Predictions of a model fitted to DFT for known or invented materials (not simulated directly).

ML-r2SCAN run on AlP2O6F [C2/c] finished: mean electron effective mass = 0.54 electron masses
ML-r2SCAN+rVV10 run on BaCu2As2Se6 [P-1] finished: mean electron effective mass = 0.68 electron masses
ML-r2SCAN run on Li6CeMgZr3N8 [P1] finished: mean electron effective mass = 7.0 electron masses
ML-r2SCAN+rVV10 run on MgAl10O16 [R3m] finished: mean electron effective mass = 0.42 electron masses
ML-r2SCAN+rVV10 run on TlScCl6 [C2/c] finished: mean electron effective mass = 1.31 electron masses
ML-r2SCAN+U run on cobalt(III) phosphate (CoPO4) [Pca2_1] finished: mean electron effective mass = 18.2 electron masses
ML-r2SCAN run on LaYTeO6 [P321] finished: mean electron effective mass = 0.74 electron masses
ML-r2SCAN+U run on Sr3YMn2Te2O12 [P-1] finished: mean electron effective mass = 0.53 electron masses